{"compound": "glassy Ge0.24Si0.23Te0.53", "method": "ML-r2SCAN+rVV10", "remark": "a learned potential made the glass", "energy of formation [eV per atom]": 0.07}
{"compound": "glassy Sn0.41Al0.35Si0.24O1.825", "method": "ML-r2SCAN+rVV10", "remark": "a learned potential made the glass", "energy of formation [eV per atom]": -2.46}
{"compound": "glassy La0.51Nb0.39Hf0.1O1.94", "method": "ML-r2SCAN+rVV10", "remark": "a learned potential made the glass", "energy of formation [eV per atom]": -3.45}
{"compound": "melt-quenched amorphous Hf0.72La0.16Mo0.06B0.06", "method": "ML-r2SCAN meta-GGA", "remark": "a learned potential made the glass", "energy of formation [eV per atom]": 0.11}
{"compound": "amorphous Zr63Fe28Pd9", "method": "ML-r2SCAN meta-GGA", "remark": "a learned potential made the glass", "energy of formation [eV per atom]": -0.03}
{"compound": "glassy Ge0.04Te0.17S0.79", "method": "ML-r2SCAN+rVV10", "remark": "a learned potential made the glass", "energy of formation [eV per atom]": 0.08}
{"compound": "glassy SiLaAlOxNy (Si:La:Al = 70:22:8, O:N = 71:29)", "method": "ML-r2SCAN+rVV10", "remark": "a learned potential made the glass", "energy of formation [eV per atom]": -2.59}
{"compound": "amorphous Sc58Ca42 oxynitride with 55% N", "method": "ML-r2SCAN+rVV10", "remark": "a learned potential made the glass", "energy of formation [eV per atom]": -2.33}
{"compound": "glassy Ba0.48Te0.29Se0.23", "method": "ML-r2SCAN+rVV10", "remark": "a learned potential made the glass", "energy of formation [eV per atom]": -1.62}
{"compound": "glassy Ti0.44Zr0.31Al0.25O1.875", "method": "ML-r2SCAN+rVV10", "remark": "a learned potential made the glass", "energy of formation [eV per atom]": -3.40}
{"compound": "glassy Zn0.62Mg0.18Ga0.13Al0.07O1.1", "method": "ML-r2SCAN+rVV10", "remark": "a learned potential made the glass", "energy of formation [eV per atom]": -1.97}
{"compound": "glassy Mg0.75Sn0.15Si0.1O1.25", "method": "ML-r2SCAN+rVV10", "remark": "a learned potential made the glass", "energy of formation [eV per atom]": -2.67}